Machine-learning estimates

At the ML-DFT (r2SCAN) level, the (103) surface of ScCrRu4AlSi (P4/mmm, No. 123) shows a γ$_{surf}$ of 2.41 J m-2. At the ML-DFT (r2SCAN) level, a neutral Ga vacancy defect (Vac$_\text{Ga}$) in ordered Al$_{0.125}$Ga$_{0.875}$N (Cm) (Ga-rich conditions) shows a defect formation energy of 7.46 eV. According to an ML model of a dielectric-dependent hybrid with spin–orbit coupling, the junction between SrGeO$_{3}$ and K$_{0.5}$Na$_{0.5}$Ta$_{0.25}$Nb$_{0.75}$O$_{3}$, strained to SrZr$_{0.5}$Sn$_{0.5}$O$_{3}$ (001) (remark: this method failed a lab check) has a CBO (K$_{0.5}$Na$_{0.5}$Ta$_{0.25}$Nb$_{0.75}$O$_{3}$ relative to SrGeO$_{3}$) of 0.85 eV. At the ML-DFT (r2SCAN) level, YB2 on InGaAs2(001) shows an interfacial energy of 0.15 J m-2. At the ML-DFT (r2SCAN) level, Sc$_{4}$Ru$_{3}$Sb (P4/ncc) shows a plasma frequency of 3.61 eV. At the ML-r2SCAN+rVV10 with HSE06 band edges level, Fd-3m Si(100) on Ibam SiS2(010) shows a VBO (Si relative to SiS$_{2}$) of 2.10 eV. According to ML-DFT (r2SCAN), Mg3In4Al2 (C2/m) has a plasma frequency of 6.87 eV. According to ML-r2SCAN on a learned potential's paths, O vacancy diffusion in YInO$_{3}$ (Pnma) (ion charge: -2, path: the easiest) has a migration barrier of 0.46 eV.